Estimated by a model fitted to DFT

crystal	symmetry	system	theory	remark	result
HfO2	Pca21	Si on Hf's site next to interstitial Ni	ML-predicted HSE06	shallow levels aren't counted	(+4/+3) level's depth below the conduction band minimum 5.11 eV
4H-SiC	P6₃mc	Naᵢ–Ge_{Si} center	surrogate HSE06	-	pairing energy ((Ge_{Si}–Naᵢ)• from Ge_{Si}× + Naᵢ•, energy released on pairing) 0.09 eV
α-Al₂O₃	-	Nb_{Al}–La_{Al} center	ML-predicted HSE06	shallow levels aren't counted	(0/-1) level relative to the valence band maximum 6.92 eV